Estimates, from a fitted model

For each compound: ML-estimated band gap [eV]; ML-estimated static dielectric constant ε_s; ML-estimated bulk modulus B [GPa]; ML-estimated volume per atom [Å³]; ML-estimated thermal conductivity [W/m·K]
Hg3AsS4F is 2.4 23 37 22.1 0.450
Sr2Sb2Se0.9S2.1O2 is 1.9 34 41 22.9 1.02
Hg3AsI3Cl6 is 2.8 12 14 32.0 0.338
BaCdAsH0.2F0.8 is 1.2 17 48 22.9 1.43
Tl6OCl4 (space group P4/mnc) is 2.6 24 21 28.9 0.369
CsPb2Br4.9Cl0.1 is 3.6 23 13 33.8 0.289
Zn4GeS6 is 3.1 9 56 20.3 2.79
Ga0.99Sb1.01Te0.15 is 0.69 16 56 29.1 7.2